Within ML-r2SCAN, amorphous Si0.72La0.15Al0.13O1.31N0.37 (remark: a learned potential made the glass) is found to have an energy of formation of -2.60 eV atom⁻¹. Within ML-r2SCAN, amorphous Sr58Si33Ti9 oxide (remark: a learned potential made the glass) is found to have an energy of formation of -3.21 eV atom⁻¹. Within ML-r2SCAN, amorphous 58SiO₂·24TiO₂·18MgO (remark: a learned potential made the glass) is found to have an energy of formation of -2.95 eV atom⁻¹. amorphous 37.9Al₂O₃·31.7SiO₂·30.3SrO was studied in ML-r2SCAN (remark: a learned potential made the glass), where its energy of formation equals -3.16 eV atom⁻¹. Within ML-r2SCAN+D3, amorphous Si₁₈As₉Te₁₆Se₅₇ (remark: a learned potential made the glass) is found to have an energy of formation of -0.19 eV atom⁻¹. amorphous Al22As4Te50Se24 was studied in ML-r2SCAN+D3 (remark: a learned potential made the glass), where its energy of formation equals -0.27 eV atom⁻¹. Within ML-r2SCAN+D3, amorphous Ga23As6Sb71 (remark: a learned potential made the glass) is found to have an energy of formation of -0.12 eV atom⁻¹. Within ML-r2SCAN+D3, amorphous Ga₁₃Ge₂₉As₃₉Te₁₉ (remark: a learned potential made the glass) is found to have an energy of formation of -0.04 eV atom⁻¹. Within ML-r2SCAN+D3, amorphous As28Ge25Te47 (remark: a learned potential made the glass) is found to have an energy of formation of 0.09 eV atom⁻¹. Within ML-r2SCAN+D3, amorphous Ge26Ga13Se61 (remark: a learned potential made the glass) is found to have an energy of formation of -0.31 eV atom⁻¹. Within ML-r2SCAN+D3, amorphous Ge13Sb10S77 (remark: a learned potential made the glass) is found to have an energy of formation of -0.11 eV atom⁻¹. amorphous Sb39Ge13S48 was studied in ML-r2SCAN+D3 (remark: a learned potential made the glass), where its energy of formation equals -0.15 eV atom⁻¹.